Machine-learning estimates, not calculations

crystal; space group; case; functional; remark; result
rutile GeO2; P42/mnm; extra Cl atom between lattice sites and a single Lu atom replacing Ge on neighbouring sites; ML-predicted HSE06; shallow levels aren't counted; transition level for 0/-2 relative to the VBM 3.31 eV
4H-SiC; -; C_i-Na_i complex; ML-HSE06; shallow levels aren't counted; transition level above valence band (+3/+2) 0.32 eV
HfO2; Pca21; substitutional Na on the Hf sublattice paired with a W atom occupying a Hf site; surrogate HSE06; -; binding energy (positive if they attract) (Fermi level at the host's own trapped hole's level) 0.04 eV
α-Al2O3; R-3c; W on Al's site next to interstitial N; ML-estimated HSE06; -; E_B (neutral) 3.23 eV
hexagonal lanthanum sesquioxide; -; migration of the vanadium interstitial, triply positive; surrogate DFT-r2SCAN; -; migration barrier 1.57 eV